MgBe2N2 [P-3m1], (0001) surface, from the bulk band edges | ML-r2SCAN meta-GGA | valence band maximum below the vacuum level: 4.41 eV
cubic PtCs$_{2}$Br$_{6}$ [Fm$\bar{3}$m], (211) surface plane, from the bulk band edges | ML-HSE06 hybrid DFT | valence band maximum below the vacuum level: 7.20 eV
hexagonal Be$_{2}$C [P6$_{3}$/mmc], (11$\bar{2}$2) surface plane, from the bulk band edges | ML-r2SCAN meta-GGA | valence band maximum below the vacuum level: 4.11 eV
orthorhombic VMg$_{2}$N$_{3}$ [Cmc2$_{1}$], (110) surface plane, from the bulk band edges | ML-HSE06 hybrid DFT | valence band maximum below the vacuum level: 5.38 eV
C8H5Cl2NO [P21/c], (101) surface, from the bulk band edges | ML-HSE06 hybrid DFT | valence band maximum below the vacuum level: 6.49 eV
monoclinic La$_{2}$TeO$_{6}$ [P2/c], (010) surface plane, from the bulk band edges | ML-HSE06 hybrid DFT | valence band maximum below the vacuum level: 7.36 eV
CoP2O7 [P21/c], (001) surface, from the bulk band edges | ML-r²SCAN+U | valence band maximum below the vacuum level: 9.14 eV
Cs3AlP2 [P-1], (110) surface, from the bulk band edges | ML-r²SCAN+rVV10 | valence band maximum below the vacuum level: 1.75 eV
Na2CdS2 [P3m1], (10-11) surface, from the bulk band edges | ML-r²SCAN+rVV10 | valence band maximum below the vacuum level: 4.48 eV
tetragonal Hf$_{2}$Ba$_{3}$O$_{7}$ [I4/mmm], (100) surface plane, from the bulk band edges | ML-r²SCAN+rVV10 | valence band maximum below the vacuum level: 4.61 eV
Ba2YZn2AgSe6 [Pmc21], (130) surface, from the bulk band edges | ML-HSE06 hybrid DFT | valence band maximum below the vacuum level: 5.18 eV
Ge3SeS2 [P21/m], (30-1) surface, from the bulk band edges | ML-HSE06 hybrid DFT | valence band maximum below the vacuum level: 5.01 eV
monoclinic GaCl$_{3}$ [C2/m], (001) surface plane, from the bulk band edges | ML-HSE06 hybrid DFT | valence band maximum below the vacuum level: 8.82 eV
monoclinic CoFe$_{3}$VAs$_{3}$O$_{16}$ [P2$_{1}$/m], (201) surface plane, from the bulk band edges | ML-r²SCAN+U | valence band maximum below the vacuum level: 8.00 eV
orthorhombic KSN [Pmmn], (010) surface plane, from the bulk band edges | ML-r2SCAN meta-GGA | valence band maximum below the vacuum level: 3.90 eV
Ho6PuO12 [R-3], (11-20) surface, from the bulk band edges | ML-r2SCAN meta-GGA (remark: 4f levels left out) | valence band maximum below the vacuum level: 4.14 eV